{"compound": "SrAlH5(001) slab", "space_group": "Pnma", "system": "from the bulk band edges", "method": "ML-DFT-HSE06", "E_vac − E_VBM [eV]": 5.73}
{"compound": "RePtTe2Cl6O2F8", "space_group": "Cm", "method": "ML-r2SCAN+rVV10", "ΔEf [eV per atom]": -1.55}
{"compound": "Zr10Ga3Bi3", "space_group": "P-62m", "method": "ML-DFT-r2SCAN", "ωp [eV]": 2.27}
{"compound": "NaTaO3", "space_group": "R-3", "system": "Ta vacancy", "method": "ML-DFT-HSE06", "remark": "further charges may be stable", "(0/-1) thermodynamic transition level above the valence band edge [eV]": 2.42}